Values estimated by a neural network for possibly hypothetical materials (not calculations):

## CdZnSe2 (Cm), In on Cd's site
ML-r²SCAN+rVV10 with HSE06 band edges results
remark: further charges may be stable
transition level above valence band (+1/0): 1.83 eV